trigonal ordered MnFeSn<sub>0.5</sub>Ge<sub>0.5</sub> in P3m1, #156
functional: ML-r2SCAN
constant-volume specific heat (Cv, 298 K): 0.34 J g⁻¹ K⁻¹

triclinic V<sub>4</sub>Be<sub>2</sub>As<sub>5</sub>ClO<sub>18</sub> in P1, #1
functional: ML-r²SCAN+U
constant-volume specific heat (Cv, 298 K): 0.58 J g⁻¹ K⁻¹

tetragonal In<sub>2</sub>ZnTe<sub>2</sub>Se<sub>2</sub> in I4mm, #107
functional: ML-r²SCAN+rVV10
constant-volume specific heat (Cv, 298 K): 0.24 J g⁻¹ K⁻¹

monoclinic Al<sub>6</sub>Be<sub>2</sub>Y<sub>2</sub>SiO<sub>16</sub> in P2<sub>1</sub>/c, #14
functional: ML-r2SCAN
constant-volume specific heat (Cv, 298 K): 0.67 J g⁻¹ K⁻¹

tetragonal GaZrNa<sub>2</sub>Se<sub>4</sub> in I-4, #82
functional: ML-r²SCAN+rVV10
constant-volume specific heat (Cv, 298 K): 0.36 J g⁻¹ K⁻¹

Rb2HfICl5 in I4mm
functional: ML-r²SCAN+rVV10
constant-volume specific heat (Cv, 298 K): 0.32 J g⁻¹ K⁻¹

BaY2ZrZn2 in P-3
functional: ML-r2SCAN
constant-volume specific heat (Cv, 298 K): 0.27 J g⁻¹ K⁻¹

Pd<sub>2</sub>Er<sub>2</sub>O<sub>7</sub> pyrochlore
functional: ML-r2SCAN
constant-volume specific heat (Cv, 298 K): 0.31 J g⁻¹ K⁻¹

monoclinic V<sub>5</sub>Mg<sub>2</sub>RbO<sub>15</sub> in Cm, #8
functional: ML-r2SCAN
constant-volume specific heat (Cv, 298 K): 0.66 J g⁻¹ K⁻¹

triclinic WTlO<sub>4</sub>F in P-1, #2
functional: ML-r2SCAN
constant-volume specific heat (Cv, 298 K): 0.29 J g⁻¹ K⁻¹

triclinic Sn<sub>2</sub>Li<sub>6</sub>O<sub>7</sub> in P-1, #2
functional: ML-r2SCAN
constant-volume specific heat (Cv, 298 K): 0.72 J g⁻¹ K⁻¹

tetragonal ZnCa<sub>7</sub>As<sub>2</sub>P<sub>2</sub>O<sub>2</sub> in I4mm, #107
functional: ML-r2SCAN
constant-volume specific heat (Cv, 298 K): 0.54 J g⁻¹ K⁻¹

tetragonal Mo<sub>5</sub>Si<sub>3</sub> in I4/mcm, #140
functional: ML-r2SCAN
constant-volume specific heat (Cv, 298 K): 0.31 J g⁻¹ K⁻¹

trigonal U<sub>2</sub>NiO<sub>6</sub> in P321, #150
functional: ML-r2SCAN
constant-volume specific heat (Cv, 298 K): 0.29 J g⁻¹ K⁻¹

monoclinic K<sub>2</sub>Si<sub>2</sub>O<sub>5</sub> in C2/m, #12
functional: ML-r2SCAN
constant-volume specific heat (Cv, 298 K): 0.73 J g⁻¹ K⁻¹

cubic SnPdLaLi in F-43m, #216
functional: ML-r2SCAN
constant-volume specific heat (Cv, 298 K): 0.26 J g⁻¹ K⁻¹